Lu3Cu4Sn4 [Immm] was studied in ML-HSE06 hybrid DFT, where its estimated bandgap energy equals 0.00 eV. Within ML-r²SCAN+U, Li₂MnCO₇P [P1̄, No. 2] is found to have an effective mass (holes) of 7.7 m_0. Within ML-r2SCAN meta-GGA, RhTl₂Ta₃Hf₆ [Ama2, No. 40] is found to have an estimated bandgap energy of 0.00 eV. CsRb4NaFe2S4 [P21/m] was studied in ML-r²SCAN+rVV10, where its average electron effective mass equals 4.2 m_0. N₂₂H₄₂Ge₂ [P1̄, No. 2] was studied in ML-r²SCAN+rVV10, where its shear modulus equals 7.5 GPa. Within an ML model of the study of a defect (r²SCAN+rVV10, against HSE06's band edges), interstitial H in CuAlTe2 [I-42d] (remark: further charges may be stable) is found to have a defect formation energy at mid-gap under the most favorable growth conditions of 1.26 eV. MnIn15Se16S8 [P1] was studied in ML-r²SCAN+rVV10, where its average electron effective mass equals 4.8 m_0. Within ML-r²SCAN+rVV10, amorphous Pb40Hf39Zr21 oxide (remark: a learned potential made the glass) is found to have an energy of formation of -2.92 eV/atom. InAsTe₃(0 0 1) [Cm, No. 8] was studied in an ML model of the study of adsorption in HSE06 (starting from r²SCAN's structures), where its O adsorption energy (HSE06) equals 1.75 eV. Within ML-r2SCAN meta-GGA, BaCsF₃ [R3c, No. 161] is found to have a total (electronic + ionic) dielectric constant of 8.7. Within ML-DD-r²SCANH with spin-orbit coupling, tricalcium tellurate (Ca₃TeO₆) [Ia3̄, No. 206] is found to have an estimated bandgap energy of 5.90 eV. a-HfSiO₄ covered by CuRu was studied in ML-r2SCAN meta-GGA (remark: a learned potential made the glass; this method failed a lab check), where its effective gate work function φ_m,eff equals 4.33 eV. Within ML-r2SCAN meta-GGA, the (110) surface of Hf3Mg7Zr27In [Fmm2] is found to have a work function Φ of 3.62 eV. Within ML-r²SCAN+rVV10, TaTiLaN₄(1 1 2̄) [P2₁/c, No. 14] is found to have an IP of 4.50 eV. Within ML-r2SCAN meta-GGA, WPbCo₂Fe₈Mg₃ [Imm2, No. 44] is found to have a shear modulus of 56 GPa. Within ML-r²SCAN+rVV10, IrBi₂O₅(0 0 1) [Pm, No. 6] is found to have a work function Φ of 4.34 eV.